Estimates, from a fitted model

Columns: ML-estimated volume per atom [Å³]; ML-estimated energy of formation [eV/atom]
Ga4FeSn12 is 24 -0.07
Ba10CuAs6Pt2O30 is 15.5 -2.30
SrVZnSi2O9 is 12.9 -2.83
ZnIn4As4Se (R3m) is 27 -0.39
Ag2GeP2O7 is 12.7 -1.83
LaTeF is 24 -2.99
GdMn2O4 is 11.9 -2.69
AlCdBH2O5 is 9.3 -2.14
H3BrS2O6 is 13.6 -1.07
ZrNa4Se4 is 27 -1.38
CsB is 38 0.10
ZrZn2O4 is 11.7 -2.67
LaRe3H6O15 is 13.0 -1.67
V2TeCl2O3 is 18.1 -1.79
K2Zn3S4O12 is 15.6 -1.70
Ba3DyPd2O9 is 14.7 -2.24
Ru14NiP2Se4Cl16O2 is 20 -0.62
Ba3YCoReWO12 is 13.9 -2.72
Si5H6C4Cl10O2 is 20 -0.96
Ba3MgTe2O8 (P-3) is 16.6 -2.44
BaCaF4 is 16.4 -4.23
In0.02Ga0.98As is 23 -0.41
Rb4GeTe4 is 42 -0.95
Sr3MgSb2O9 (P63/mmc) is 13.0 -2.66